# Neural-network predictions for possibly hypothetical materials (not calculations)

monoclinic Rb4CuAuAs2 in C2/m by ML-r2SCAN+rVV10 shifted to the HSE06 gap => direct absorption at 589 nm 1.0 per μm
orthorhombic YWB4 in Pbam by ML-r2SCAN => predicted least direct gap slope with log volume 0.82 eV